Estimated by a model fitted to DFT

Formula; Space group; System; Functional; Binding energy (positive if they attract) (K_Si(+2) + Sn_Si(0) → K_Si–Sn_Si(+2)) [eV]
diamond cubic Si; Fd-3m; K on Si's site next to Sn on Si's site; surrogate hybrid DFT (HSE06); 0.45